Machine-learning estimates for materials that may not exist (not first-principles results):

formula & space group & theory & result \\
\hline
In2WO5 & #14 & ML-r2SCAN, quasi-harmonic to first order & αV/3 at room temperature (r2SCAN) 6 ppm/°C \\
Mg10Zr3Sc15Ti2N20 & #166 & ML-r2SCAN, quasi-harmonic to first order & αV/3 at room temperature (r2SCAN) 8 ppm/°C \\
CaTa2Sn5O13 & #190 & ML-r2SCAN, quasi-harmonic to first order & αV/3 at room temperature (r2SCAN) 7 ppm/°C \\
Ga2AlO4 & #74 & ML-r2SCAN, quasi-harmonic to first order & αV/3 at room temperature (r2SCAN) 8 ppm/°C \\
Ba3ZnSi2 & #14 & ML-r2SCAN, quasi-harmonic to first order & αV/3 at room temperature (r2SCAN) 15 ppm/°C \\
ordered HfGe0.125Si0.875 & #2 & ML-r2SCAN, quasi-harmonic to first order & αV/3 at room temperature (r2SCAN) 8 ppm/°C \\
LaScCu3 & #63 & ML-r2SCAN, quasi-harmonic to first order & αV/3 at room temperature (r2SCAN) 14 ppm/°C \\
Cr7Ga & #229 & ML-r2SCAN, quasi-harmonic to first order & αV/3 at room temperature (r2SCAN) 12 ppm/°C \\
KBr3O8 & #14 & ML-r2SCAN, quasi-harmonic to first order & αV/3 at room temperature (r2SCAN) 32 ppm/°C \\
BaLaTe4 & #51 & ML-r2SCAN, quasi-harmonic to first order & αV/3 at room temperature (r2SCAN) 18 ppm/°C \\
Co21Sn2B6 & #225 & ML-DFT (r2SCAN) & direction-averaged coefficient of linear thermal expansion (CLTE) at room temperature 13 ppm/°C \\
Au6Sn5 & I4/m & ML-DFT (r2SCAN) & direction-averaged coefficient of linear thermal expansion (CLTE) at room temperature 19 ppm/°C \\
Ca4Mg8In9Pd3 & P4/mmm & ML-DFT (r2SCAN) & direction-averaged coefficient of linear thermal expansion (CLTE) at room temperature 18 ppm/°C \\
Hf3BZr2 & #63 & ML-r2SCAN, quasi-harmonic to first order & αV/3 at room temperature (r2SCAN) 7 ppm/°C \\
Ta2TlSi & #47 & ML-DFT (r2SCAN) & direction-averaged coefficient of linear thermal expansion (CLTE) at room temperature 9 ppm/°C \\
MnGe & P213 & ML-r2SCAN, quasi-harmonic to first order & αV/3 at room temperature (r2SCAN) 27 ppm/°C \\